{"compound": "monolayer ZrS2 on Ni(100)", "method": "ML-r2SCAN+rVV10 with HSE06 band edges", "remark": "this method failed a lab check", "electron barrier [eV]": 0.54}
{"compound": "Sc2Ta2Fe7Mo5O30", "space_group": "Pccm", "method": "ML-HSE06", "electronic permittivity": 4.85}
{"compound": "bismuth", "space_group": "R-3m", "system": "dilute Si impurity", "method": "ML-r2SCAN+rVV10", "heat of solution from its element [eV]": 1.23}
{"compound": "Ag3SbSe2F2", "space_group": "C2", "method": "ML-r2SCAN and r2SCAN+rVV10", "static dielectric constant": 15.8}
{"compound": "InTi on amorphous ZrO2", "method": "ML-r2SCAN", "remark": "a learned potential made the glass; this method failed a lab check", "effective work function [eV]": 3.83}
{"compound": "CrGa4", "space_group": "Im-3m", "method": "ML-r2SCAN", "remark": "without LO-TO splitting", "highest zone-center phonon frequency [cm-1]": 352}
{"compound": "Sr2Au4GaGe3 (strontium gold gallium germanide)", "space_group": "P-4m2", "method": "ML-r2SCAN", "formation energy [eV/atom]": -0.55}
{"compound": "V3Pt deposited on Si (100), with segregated Mo", "method": "ML-r2SCAN", "interface energy [J/m²]": 0.73}
{"compound": "Ni5ZnSi (nickel zinc silicide)", "space_group": "P4/mmm", "method": "ML-r2SCAN", "formation energy [eV/atom]": -0.22}
{"compound": "Ir (100)/ML ZrS2 junction", "method": "ML-r2SCAN+rVV10", "unrelaxed work of separation [J/m²]": 2.34}
{"compound": "Ti2NiB2 (titanium nickel boride)", "space_group": "Cmmm", "system": "(010) facet", "method": "ML-RPBE", "adsorption energy of H by RPBE [eV]": -0.63}
{"compound": "Nd2Ta2Si5Os2Au", "space_group": "Imma", "method": "ML-r2SCAN", "bulk modulus [GPa]": 166}
{"compound": "Rb4BeSb2 (rubidium beryllium antimonide)", "space_group": "R-3m", "method": "ML-r2SCAN+rVV10", "formation energy [eV/atom]": -0.50}
{"compound": "PtBi deposited on InP (100)", "method": "ML-r2SCAN", "interface energy [J/m²]": 0.53}
{"compound": "Au (100)/ML arsenene junction", "method": "ML-r2SCAN+rVV10 with HSE06 band edges", "remark": "this method failed a lab check", "electron barrier [eV]": 0.73}
{"compound": "amorphous As17Al9Se40S34", "method": "ML-r2SCAN+rVV10", "remark": "a learned potential made the glass", "density [g/cm³]": 3.53}